ML-HSE06 predicts that P substituting for S in orthorhombic LiBiSCl2 [Cmcm] (remark: further charges may be stable) has a (1-/0) defect level above the top of the valence band of 1.13 eV.
ML-r²SCAN with HSE06's shift predicts that glassy Ge12S88 (remark: a learned potential made the glass; this method failed a lab check) has an estimated optical band gap (Tauc) of 2.45 eV.
ML-r²SCAN gives monoclinic C14H22O4 [P2_1] an electronic part of the relative permittivity at the r²SCAN level of 2.49.
ML-r²SCAN+rVV10 with HSE06 band edges gives P-3m1 Ho2O2Se(01-11) on P4/nmm SmSF(001) (remark: 4f levels left out) a valence-band edge of Ho2O2Se above that of SmSF of 0.80 eV.
ML-HSE06+SOC predicts that In0.8125Ga0.1875As/In0.0625Al0.9375As0.5625Sb0.4375 on InP(001) (remark: this method failed a lab check) has a valence-band edge of In0.8125Ga0.1875As above that of In0.0625Al0.9375As0.5625Sb0.4375 of 0.12 eV.
ML-r²SCAN gives orthorhombic Pt5B3 [Cmcm] a shear elastic modulus of 43.8 GPa.
ML-r²SCAN predicts that amorphous Fe84P7B9 (remark: a learned potential made the glass) has a density (d) of 7.32 g/cm^3.
ML-r²SCAN+rVV10 with HSE06 band edges predicts that the rhombohedral RbLaO2 (0001)/rhombohedral Al2O3 (0001) heterointerface has a valence-band edge of RbLaO2 above that of Al2O3 of 2.31 eV.
ML-r²SCAN gives a neutral missing B atom in rhombohedral HfTi2B2 [R-3m] (B-rich) a formation energy of 3.12 eV.
ML-r²SCAN predicts that triclinic Na3CaSbO5 (11-1) [P-1] has a VBM depth below vacuum of 4.63 eV.
ML-r²SCAN+U predicts that monoclinic Cu16Cd7CoO32 [C2] has an electron effective mass of 2.9 m_0.
ML-r²SCAN predicts that monoclinic Ca3YCo [C2/m] has a Drude plasma energy ħΩ_p of 1.80 eV.
ML-r²SCANh gives PrLuO3 [Fm-3m] a clamped-ion dielectric permittivity ε(∞) of 4.03.
an ML model of a learned potential predicts that amorphous Sb32Te49Se19 has a mass per unit volume of 5.81 g/cm^3.
an ML model of a dielectric-dependent hybrid+SOC predicts that the β-Al1.25In0.25Ga0.5O3–β-(Al0.75In0.25)2O3 heterointerface, (001) orientation, at the in-plane lattice constant of β-Al1.5In0.5O3 (remark: this method failed a lab check) has a valence-band edge of β-Al1.25In0.25Ga0.5O3 above that of β-Al1.5In0.5O3 of 0.05 eV.
ML-r²SCAN gives the (110) surface of MgFeCo4 [F-43m] a surface energy γ of 2.08 J m⁻².
ML-r²SCAN+rVV10 with HSE06 band edges gives a film of trigonal SiTe2 (01-11) on cubic Dy2O3 (110) (remark: this method failed a lab check; 4f levels left out) an n-type Schottky barrier height of 2.84 eV.
ML-r²SCAN predicts that a single Cr ↔ Ni site swap in tetragonal CrNi2Zn [P4/mmm] (charge: 0) has a close anti-site pair energy of 0.63 eV.
ML-r²SCAN+rVV10 gives ZrSiTe/1L SnS a work of adhesion W_adh for rigid separation of 0.33 J m⁻².
ML-r²SCAN+rVV10 predicts that NiSi3P4 [Cm] has an electron effective mass of 0.42 m_0.
ML-r²SCAN+rVV10 predicts that glassy 36.2Ta2O5–46.2HfO2–17.7B2O3 (mol%) (remark: a learned potential made the glass) has a Young modulus of 92 GPa.
ML-r²SCAN+rVV10 gives a dilute Mn solute in C [P63/mmc] an enthalpy of solution from the pure element of 5.04 eV.
ML-HSE06 predicts that rhombohedral Ge16H12Br2 [R-3m] has an estimated Eg of 1.58 eV.
ML-r²SCAN+rVV10 with HSE06 band edges predicts that monolayer BiOBr on WSi2(110) (remark: this method failed a lab check) has an n-type Schottky barrier height of -0.56 eV.
ML-r²SCAN predicts that a dilute solid solution of tellurium in fcc tin has an enthalpy of solution from the pure element of -0.07 eV.
ML-r²SCAN gives orthorhombic YCaNi2 [Amm2] an estimated Eg of 0.00 eV.
ML-r²SCAN+rVV10 with HSE06 band edges predicts that the cubic ScF3 (100)/tetragonal CuAlTe2 (001) heterointerface has a valence-band edge of ScF3 above that of CuAlTe2 of -5.68 eV.
ML-HSE06 with spin-orbit coupling where it matters, over all directions gives rhombohedral AlB4P4N [R3m] an electron effective mass of 0.36 m_0.
ML-r²SCAN predicts that cubic BaCaRhTaO6 (110) [F-43m] has a surface energy γ of 1.60 J m⁻².
ML-r²SCAN+rVV10 gives PdAs2F8 [C2/m] an electron effective mass of 4.8 m_0.
ML-r²SCAN+rVV10 gives SrBr2·6H2O [P321] an electron effective mass of 0.41 m_0.
ML-r²SCAN predicts that tetragonal La5Ga14Ag7Pd14Pt2 [P4/mbm] has a Drude plasma energy ħΩ_p of 3.61 eV.